Estimated by a model fitted to DFT

Formula; Symmetry; System; Theory; Association energy (K_Ga^0 + Fe_i^2+ → (K_Ga-Fe_i)^2+, positive if bound) [eV]
wurtzite GaN; P63mc; K on Ga's site next to interstitial Fe; ML-estimated HSE06; 1.86